These calculated values have been blurred a little, so none is exact

approximate HSE06 gives Lu incorporated on the Hf sublattice next to Sc incorporated on the Hf sublattice (LuHf–ScHf) in monoclinic HfO2 [P21/c] a binding energy (positive if they attract) (Lu_Hf(0) + Sc_Hf(0) → Lu_Hf–Sc_Hf(0)) of 0.84 eV.